BaYCuSe₃ (space group Cmcm), Cu vacancy (V_Cu) diffusion, ion charge: 1, path: the easiest by ML-r²SCAN+rVV10 on a learned potential's paths → Em 1.57 eV
ScNi₄In₃O₁₄ (space group Cccm) by ML-r²SCAN+U → enthalpy of formation -1.48 eV/atom
InP/In0.1875Al0.5Ga0.3125P0.1875Sb0.8125 on GaSb(110) by ML-HSE06 + SOC (remark: this method failed a lab check) → conduction band offset (In₀.₁₈₇₅Al₀.₅Ga₀.₃₁₂₅P₀.₁₈₇₅Sb₀.₈₁₂₅ relative to InP) 0.96 eV
Co2HfGe (space group Fm-3m) by ML-r2SCAN meta-GGA → enthalpy of formation -0.44 eV/atom
amorphous As52Sr48 oxynitride with 40% N by ML-HSE06 hybrid DFT (remark: a learned potential made the glass) → estimated bandgap energy with band tails included 3.35 eV
Rb₅AgSb₂ (space group R-3m) by ML-r²SCAN+rVV10 → conduction-band effective mass 0.231 m_0
NiGa on Ge(001) by ML-r2SCAN meta-GGA → specific interface energy γi 0.89 J/m^2
La₅InNi₃Bi₃ (space group P4/mmm) by ML-r²SCAN+rVV10 → modulus of rigidity (G) 28.0 GPa
ordered Mg₀.₅Zn₀.₅O(0 1 3) surface (space group P2/m) by ML-r2SCAN meta-GGA → E_vac − E_VBM 5.34 eV
amorphous Si87Ti13 oxide by ML-r²SCAN+rVV10 (remark: a learned potential made the glass) → mass density 2.32 g/cm3
cubic InSb(110) on cubic BaSnO₃(100) by ML-r²SCAN+rVV10 with HSE06 band edges → valence band offset (InSb relative to BaSnO₃) 2.73 eV
MnPt₁₂Cu₃(0 0 1) surface (space group P4/mmm) by ML-RPBE → energy of adsorption of OH (GGA-RPBE) 0.54 eV
two-layer zinc (group 64) by ML-r²SCAN+rVV10 (remark: this method failed a lab check) → interlayer separation energy 0.384 J/m^2
(La₂O₃)₀.₅₉₁(Nb₂O₅)₀.₁₄₈(ZrO₂)₀.₁₅₇(BaO)₀.₁₀₄ glass by ML-r²SCAN+rVV10 (remark: a learned potential made the glass) → E-modulus 79 GPa
AuO₂N₂ (space group R-3m) by ML-r²SCAN+rVV10 → mh* 2.69 m_0
SmMg₂H₇ (space group P4₁2₁2) by ML-r2SCAN meta-GGA → conduction-band effective mass 1.26 m_0
Pt(111) in contact with Si-terminated Mo₃Si(110) (A15 type) by ML-r²SCAN+rVV10 (remark: this method failed a lab check) → work of separation (WoS) 4.34 J/m^2
SmPtP(10-10) surface (space group P-6m2) by ML-r2SCAN meta-GGA → surface formation energy 1.70 J/m^2
Pd₇Bi₈(10-12) surface (space group P-3m1) by an ML model of the study of adsorption in HSE06+D4 (starting from r²SCAN's structures) → adsorption energy of nitrogen from HSE06 with the D4 dispersion correction 1.88 eV
ReGa₂Ge (space group P4₂/mnm), temperature: 300 by ML-r2SCAN meta-GGA → isotropic average of the lattice thermal conductivity tensor at 300 K without isotopic disorder (phonon Boltzmann equation, r2SCAN meta-GGA) 6.4 W/m-K
YAg₄Al₆ (space group P-6m2), neutral Al-site vacancy (V_Al), aluminum chemical potential at its upper limit by ML-r2SCAN meta-GGA → formation energy E_f 0.56 eV
orthorhombic InSbS₃(001) on tetragonal Bi₂O₂Se(101) by ML-r²SCAN+rVV10 with HSE06 band edges → valence band offset (InSbS₃ relative to Bi₂O₂Se) -1.47 eV
MgNi4O5 (space group P63/mmc), (11-24) surface by ML-r²SCAN+U+rVV10 → E_vac − E_VBM 5.13 eV
Ca₂AuP(1 0 0) surface (space group P2₁/m) by ML-r²SCAN+rVV10 → surface formation energy 0.77 J/m^2